Estimates for ideal, clean interfaces

Pm-3m YZn(100) on Pa-3 PtP2(100); ML-estimated r²SCAN+rVV10 (remark: this method failed a lab check: work of separation); separation work 3.38 J m-2